Machine-learning estimates for materials that may not exist (not calculations).

ML-r2SCAN run on ZnGa₂Se₃S (#1) (remark: without LO-TO splitting) finished: highest zone-center phonon = 327 cm⁻¹
ML-r2SCAN+rVV10 run on monolayer ZrS2 on NbC(100) finished: unrelaxed work of separation = 1.06 J/m²
ML-r2SCAN+rVV10 run on CaYbRhCl (#160) finished: formation energy = -1.33 eV per atom
ML-r2SCAN run on Pa3Ni2B4Pt2C3 (R-3m) finished: phonon-limited resistivity at 300 K = 58 μΩ cm
ML-r2SCAN run on Sc₆Zn₃Si₂Ag (#141) finished: phonon-limited resistivity at 300 K = 78 μΩ cm
ML-r2SCAN run on AgCoSe₂ (#122) finished: hole mass = 0.96 m_e
ML-r2SCAN run on Ti₂MoGe₆ (#21), neutral Ti vacancy, at the Ti-rich extreme finished: formation energy = 2.78 eV
ML-r2SCAN+rVV10 with HSE06 band edges run on CuPd(110)/WO₃(001) (monoclinic tungsten trioxide type) stack finished: electron barrier = 0.31 eV
ML-r2SCAN with hybrid band edges run on amorphous B0.9Nb0.1O1.6 on Ge (remark: a learned potential made the glass; this method failed a lab check) finished: electron barrier = 2.99 eV
ML-HSE06+SOC run on Hg0.4375Cd0.5625Te/Cd0.4375Mg0.5625Te on CdSe0.5Te0.5(001) (remark: this method failed a lab check) finished: hole barrier from the first layer into the second = 0.65 eV
ML-r2SCAN+D3 run on a-As₂₃Ge₉Si₁₀Se₃₀Te₂₈ (remark: a learned potential made the glass) finished: formation energy = -0.05 eV/atom
ML-r2SCAN run on IrTi₇Sb₁₆O₄₈ (#3), (100) face finished: surface energy = 0.58 J/m²
an ML model of a learned potential run on a-Sb₃₄Ge₁₃S₅₃ finished: density = 3.95 g/cm³
ML-PBEsol run on MgFeCu2 (P1) finished: phonon-limited resistivity at 300 K = 14.0 μΩ cm
ML-r2SCAN+U run on LuBi₃O₆ (#2) finished: shear modulus = 27.3 GPa
ML-r2SCAN+rVV10 with HSE06 band edges run on P4₂/nmc ZrO₂(100)/Amm2 KNbO₃(010), fit 2 finished: valence offset (film less substrate) = 0.23 eV